Surrogate-model predictions

Q: What does ML-r2SCAN+rVV10 give for an YbSi2 (11-20) [P6/mmm]/Nb4N5 (001) [I4/m] stack?
A: The work of separation is 1.63 J/m².

Q: What does ML-r2SCAN+rVV10 give for a Mo (100) [Im-3m]/SrNb4O6 (001) [P4/mmm] stack?
A: The work of separation is 2.29 J/m².

Q: What does ML-r2SCAN+rVV10 give for a La (111) [Fm-3m]/TlCl (110) [Pm-3m] stack (remark: this method failed a lab check: work of separation)?
A: The work of separation is 1.22 J/m².

Q: What does ML-r2SCAN+rVV10 give for a CrO2 (110) [P4_2/mnm]/GaS (0001) [P6_3/mmc] stack (remark: this method failed a lab check: work of separation)?
A: The work of separation is 0.48 J/m².